Mo3 O10 Sr1 in P2₁/c
functional: ML-r2SCAN meta-GGA
mh: 5.6 m_0

Li2 Ni1 O4 Pd1 in P2/m
functional: ML-r2SCAN+U
mh: 2.42 m_0

K1 Rb1 Se4 Te1 in Cm
functional: ML-r2SCAN+rVV10
mh: 0.69 m_0

Br16 Cs1 F4 H1 K18 in P2/m
functional: ML-r2SCAN+rVV10
mh: 10.5 m_0

CaBiO(BO3) in Pnma
functional: ML-r2SCAN meta-GGA
mh: 2.33 m_0

Ag1 Cl6 Sn1 V1 in P312
functional: ML-r2SCAN+U+rVV10
mh: 1.31 m_0

I2 P1 Sb1 Zn4 in P3
functional: ML-r2SCAN+rVV10
mh: 0.57 m_0

(V6H4O2)(V6I2Cl4) in P-1
functional: ML-r2SCAN+rVV10
mh: 8.0 m_0

K8 Mo3 Na6 O18 Rb4 in P2/m
functional: ML-r2SCAN meta-GGA
mh: 15.2 m_0

(SF3)(BF4) in P23
functional: ML-r2SCAN+rVV10
mh: 29.2 m_0

Cs6 F20 Na3 Sb3 Sr1 in P1
functional: ML-r2SCAN meta-GGA
mh: 14.9 m_0

Cs6 O15 Pb8 Rb2 S5 in P321
functional: ML-r2SCAN+rVV10
mh: 2.75 m_0

Cr1 Li2 N3 Sr1 in Pbca
functional: ML-r2SCAN meta-GGA
mh: 4.0 m_0

Sr4GaVO8 in C2
functional: ML-r2SCAN meta-GGA
mh: 4.4 m_0

Ag1 Bi2 F1 Te3 in Fdd2
functional: ML-r2SCAN meta-GGA
mh: 0.34 m_0

Cr1 F8 V1 in P2
functional: ML-r2SCAN+U
mh: 23.0 m_0

α-silver neptunyl(V) selenite
functional: ML-r2SCAN meta-GGA
mh: 22.2 m_0

La1 O6 Rb3 Sb2 in P-3m1
functional: ML-r2SCAN meta-GGA
mh: 1.57 m_0

Pb3Ga3SbSi2O14 in P321
functional: ML-r2SCAN meta-GGA
mh: 2.39 m_0

C₁₅H₁₅N₃S in P-1
functional: ML-r2SCAN+rVV10
mh: 9.3 m_0

C₃H₁₅Mo₃N₃Te₄ in P-1
functional: ML-r2SCAN+rVV10
mh: 3.18 m_0

FeNiH36C16S4N4 in P-1
functional: ML-r2SCAN+rVV10
mh: 20.9 m_0

Be6 Nb1 O11 Rb1 Si1 in P-1
functional: ML-r2SCAN+rVV10
mh: 5.2 m_0

O16 Os1 Si7 in C2
functional: ML-r2SCAN meta-GGA
mh: 15.2 m_0